Estimates, from a fitted model

For each compound: ML-estimated bandgap [eV]; ML-estimated electronic dielectric constant; ML-estimated formation enthalpy [eV/atom]; ML-estimated Debye temperature [K]; ML-estimated average atomic volume [Å³]
Cu2FeSn0.7Ge0.3Se4, 1.15, 11.4, -0.34, 240, 22.6
LuFe0.6Mn0.4O3 [P63cm, #185], 1.38, 4.69, -2.90, 430, 12.10
MgMo0.95H2W0.05O5, 4.35, 2.94, -1.95, 390, 11.81
ScBa2N2F [Pnma, #62], 2.15, 5.0, -1.99, 270, 19.79
CdNaPS4 [I-4, #82], 3.22, 4.57, -0.77, 230, 23.6
HgTlInGa4Se9, 2.08, 6.9, -0.65, 190, 26.4
Rb2Ga4Ni2GeSe11, 1.68, 5.8, -0.75, 190, 26.0
Ag3SBr0.85I0.15, 1.07, 6.1, -0.24, 140, 22.3
TaYTb3AsO11, 4.55, 3.92, -3.38, 430, 12.95
Zn0.98Mg0.02S, 3.66, 5.1, -1.07, 340, 19.86
ScNa3Se7Si2, 2.17, 5.1, -1.16, 210, 25.3
barium orthogermanate, 5.10, 3.43, -2.83, 310, 17.03
Sn0.91In0.09Bi2Te4 [R-3m], 0.24, 35.2, -0.26, 150, 32.7
K2Cd3S8Sn2, 2.49, 4.68, -0.85, 190, 27.0
Mg0.1Ni0.9O, 3.86, 4.91, -1.42, 620, 9.19
Pt0.9409V0.0291S2, 0.89, 15.3, -0.38, 250, 18.37
NdYb2KSi3O11, 3.99, 2.97, -3.44, 450, 13.39
Li0.5Zn0.19Ge1.81Ga0.5N3, 3.46, 4.73, -0.47, 580, 11.66
Y5P3Se2S, 1.45, 7.6, -2.01, 320, 24.6
TlAl3Ba6O8F6, 4.62, 3.00, -3.46, 300, 17.03
Li2SiTeO6, 5.12, 3.04, -2.19, 590, 10.00
Fe1.8Cu0.2O3 [C2/m, #12], 2.00, 6.6, -1.63, 540, 10.14
Sn3Sb2Se7, 0.81, 20.7, -0.38, 190, 26.9
Zn0.96Sr0.04Sb2O6, 3.43, 3.86, -1.70, 530, 11.32
Sb3I0.9Br0.1O4, 2.56, 5.5, -1.27, 210, 20.3
Zn0.96Fe0.04O, 3.34, 3.81, -1.80, 420, 12.03
Ge0.2Si0.8O2, 7.33, 2.45, -2.92, 520, 12.75
SnTl3NaS5, 1.77, 6.9, -0.54, 160, 25.7
Li0.06Cu0.94O, 1.47, 7.8, -0.84, 370, 10.31
AgInBeTe3, 1.49, 8.1, -0.33, 190, 28.8
ZnSb2S4 [Fd-3m], 1.70, 8.5, -0.48, 210, 23.6
NaGaGe2Se6, 2.44, 6.0, -0.63, 200, 26.1